Surrogate-model predictions

crystal & functional & remark & W_sep [J/m²] \\
\hline
orthorhombic BaZnF4(010)/orthorhombic ThS2(100) interface & ML-predicted r2SCAN+rVV10 & - & 0.32 \\
rhombohedral LiPb(10-11)/tetragonal NbP(001) interface & ML-predicted r2SCAN+rVV10 & - & 2.38 \\
cubic Pt(111)/rhombohedral RbHoSe2(10-14) interface & ML-predicted r2SCAN+rVV10 & this method failed a lab check: work of separation & 1.44 \\
tetragonal GeO2(110)/cubic CsF(100) interface & ML-predicted r2SCAN+rVV10 & - & 0.48 \\
tetragonal V5Si3(101)/hexagonal Zr3Al3C5(0001) interface & ML-predicted r2SCAN+rVV10 & - & 3.22 \\
cubic LaB6(111)/trigonal CaMg2N2(0001) interface & ML-predicted r2SCAN+rVV10 & this method failed a lab check: work of separation & 1.24 \\
monoclinic NbTe2(20-1)/rhombohedral BiI3(0001) interface & ML-predicted r2SCAN+rVV10 & this method failed a lab check: work of separation & 0.22 \\
tetragonal In(101)/monoclinic SnNb2O6(100) interface & ML-predicted r2SCAN+rVV10 & this method failed a lab check: work of separation & 0.55 \\